Estimates for ideal, clean interfaces

Q: What does ML-r²SCAN+rVV10 give for R-3m Pt2Te3(0001) on Im-3m Nb(111)?
A: The W_sep is 2 J/m2.

Q: What does ML-r²SCAN+rVV10 give for the cubic Rb₂Se (110)/cubic TiNiSn (110) interface?
A: The W_sep is 1.1 J/m2.

Task: estimate the ML-r²SCAN+rVV10 result for the tetragonal Mn₂Au (001)/tetragonal Pr₂O₂Te (101) interface (remark: this method failed a lab check: work of separation).
Answer: W_sep 1.3 J/m2

Q: What does ML-r²SCAN+rVV10 give for the cubic FeNi₃ (111)/bcc Cs (111) interface?
A: The W_sep is 0.9 J/m2.

Q: What does ML-r²SCAN+rVV10 give for the hexagonal WN (101̄2)/tetragonal Ti₄O₅ (100) interface?
A: The W_sep is 3.7 J/m2.

Task: estimate the ML-r²SCAN+rVV10 result for the cubic Ir (100)/cubic SrZrO₃ (110) interface (remark: this method failed a lab check: work of separation).
Answer: W_sep 1.9 J/m2

Task: estimate the ML-r²SCAN+rVV10 result for the tetragonal Ni₂B (101)/tetragonal Mn₂Au (110) interface.
Answer: W_sep 3.3 J/m2

Q: What does ML-r²SCAN+rVV10 give for the hexagonal ZrNi₃ (101̄1)/L12 VRh₃ (100) interface?
A: The W_sep is 5.4 J/m2.

Task: estimate the ML-r²SCAN+rVV10 result for the hexagonal Co (101̄0)/tetragonal Ni₂B (110) interface.
Answer: W_sep 4.4 J/m2

Task: estimate the ML-r²SCAN+rVV10 result for the cubic ScS (100)/tetragonal Cr₅B₃ (001) interface.
Answer: W_sep 3.3 J/m2

Q: What does ML-r²SCAN+rVV10 give for P63mc CdBr2(0001) on F-43m GaN(111)A?
A: The W_sep is 0.9 J/m2.

Task: estimate the ML-r²SCAN+rVV10 result for the hexagonal Ti (101̄1)/monoclinic NbSb₂ (201̄) interface.
Answer: W_sep 3.1 J/m2